Values estimated by a neural network for known or invented materials.

According to ML-r²SCAN+rVV10, Fm-3m Cu(100) on P4/mmm CoPt(101) (remark: this method failed a lab check) has an ideal work of separation of 3.68 J m-2.